| Compound | Space group | System | Method | Remark | Result |
|---|---|---|---|---|---|
| B3O3N2 | P-6m2 | neutral nitrogen-site vacancy (V_N), N-rich limit | ML-r2SCAN | - | formation energy 5.42 eV |
| hexagonal Ti2InN(0001) deposited on hexagonal perovskite Ba5Ta4O15(0001) | - | - | ML-r2SCAN+rVV10 with HSE06 band edges | this method failed a lab check | electron barrier 0.43 eV |
| LiTi3GaSi16O40 | P1 | - | ML-r2SCAN+U | - | shear modulus 36.6 GPa |
| N7Cl18O7 | P3 | - | ML-r2SCAN | - | shear modulus 3.60 GPa |
| La2Cr2Ge2N | C2/m | (111) surface | ML-r2SCAN | - | surface energy 1.19 J/m² |
| Eu4AmO10Ga3 | Cm | neutral americium-site vacancy (V_Am), Am-rich limit | ML-r2SCAN | - | formation energy 3.90 eV |
| trigonal MgO2H2(0001)/cubic BeS(111)A interface, fit 3 | - | - | ML-r2SCAN+rVV10 with HSE06 band edges | - | valence offset (film less substrate) -2.29 eV |
| crystalline W3Tc on top of a-HfO2 | - | - | ML-r2SCAN | a learned potential made the glass; this method failed a lab check | effective work function 4.08 eV |
| InAlP2 | P-4m2 | Be on In's site | an ML model of the study of a defect (r2SCAN, against HSE06's band edges) | further charges may be stable | defect's formation energy in mid-gap, under the growth that favours it 0.20 eV |
| YB12 on AlP(110) | - | - | ML-r2SCAN | - | interface energy 1.77 J/m² |
| InAs/In0.6875Al0.125Ga0.1875As on InP(001) | - | - | ML-HSE06 with spin–orbit coupling | this method failed a lab check | electron barrier from the first layer into the second 0.22 eV |
| MoTi2Ge2 | P4/mbm | - | ML-PBEsol | - | shear modulus 93 GPa |